Surrogate-model predictions

## BaAg2(011) on top of Ag2BaGeS4(110)
ML-predicted r2SCAN+rVV10 results
remark: this method failed a lab check: work of separation
work of separation: 1.3 J/m^2

## silver(110) on top of Nb5B6(010)
ML-predicted r2SCAN+rVV10 results
work of separation: 2.75 J/m^2

## yttrium(0001)/thortveitite-type scandium disilicate (110) stack
ML-predicted r2SCAN+rVV10 results
remark: this method failed a lab check: a work of adhesion's change between two substrates
work of separation: 1.6 J/m^2

## P4132 Nb3Al2C(100) on P63/mmc Zn(0001)
ML-predicted r2SCAN+rVV10 results
work of separation: 2.72 J/m^2

## scandium monoselenide (100) on top of silicon ditelluride (0001)
ML-predicted r2SCAN+rVV10 results
work of separation: 1.27 J/m^2

## Cmcm ZrTe5(010) on P-3m1 La2O2Se(0001)
ML-predicted r2SCAN+rVV10 results
remark: this method failed a lab check: work of separation
work of separation: 0.34 J/m^2

## P-3m1 Ti2O(01-11) on I4/m Nb5Se4(110)
ML-predicted r2SCAN+rVV10 results
work of separation: 1.98 J/m^2

## c-BN(110) on top of calcium sulfate (100)
ML-predicted r2SCAN+rVV10 results
work of separation: 0.48 J/m^2

## Pm-3m ZrRh3(110) on Pm-3m HfRu(111)
ML-predicted r2SCAN+rVV10 results
work of separation: 5.09 J/m^2

## trititanium aluminide (0001) on top of cobalt aluminide (110)
ML-predicted r2SCAN+rVV10 results
work of separation: 4.39 J/m^2

## MgB9N(0001) on top of Ga2AsP(100) [zincblende (110)]
ML-predicted r2SCAN+rVV10 results
work of separation: 1.56 J/m^2

## PaIr3(111) on top of SmRh(110)
ML-predicted r2SCAN+rVV10 results
work of separation: 3.63 J/m^2